Machine-learning estimates (not simulated directly).

ML-HSE06 run on Cu3 Ga1 In2 Se6 (C2), substitutional Mg impurity at the Cu site (remark: further charges may be stable) finished: trap level E_t − E_v (0/+1) = 0.93 eV